Approximate values from a learned model for possibly hypothetical materials (not calculations).

- tetragonal ordered Sc$_{0.25}$In$_{0.75}$N [I$\bar{4}$2m, no. 121]: ML-HSE06+D3 formation energy -0.43 eV per atom
- R-3m Y2C(0001) on Pmc21 ScAlN2(100) [wurtzite (11-20)]: ML-r2SCAN+rVV10 (remark: this method failed a lab check) work of separation 2.02 J/m²